Surrogate-model predictions

Mo<sub>5</sub>Si<sub>3</sub>(100)/Ni(100) interface by ML-estimated r2SCAN+rVV10 → work of separation (WoS) 5.1 J m⁻²
Ce(001)/C49-structured TiSi<sub>2</sub>(111) by ML-estimated r2SCAN+rVV10 (remark: this method has passed no lab check, and failed one on pairs that react) → interfacial cleavage energy 3.01 J m⁻²
Fm-3m Pt(111) on I41/amd BaCu2O2(100) by ML-estimated r2SCAN+rVV10 (remark: this method failed a lab check: work of separation) → work of separation (WoS) 1.74 J m⁻²
Na(110)/Al-terminated Ti<sub>2</sub>AlN(0001) by ML-estimated r2SCAN+rVV10 (remark: this method has passed no lab check, and failed one on pairs that react) → interfacial cleavage energy 0.92 J m⁻²
Fd-3m HfMo2(110) on I-42m V3S(100) by ML-estimated r2SCAN+rVV10 → work of separation (WoS) 4.35 J m⁻²
TiTc(110)/In<sub>4</sub>Te<sub>3</sub>(010) interface by ML-estimated r2SCAN+rVV10 (remark: this method failed a lab check: work of separation) → work of separation (WoS) 1.31 J m⁻²
Th(111)/Li<sub>2</sub>AgSb(110) interface by ML-estimated r2SCAN+rVV10 (remark: this method failed a lab check: work of separation) → work of separation (WoS) 1.63 J m⁻²
Nb<sub>3</sub>Ge(100)/ZrSi(010) interface by ML-estimated r2SCAN+rVV10 → work of separation (WoS) 3.93 J m⁻²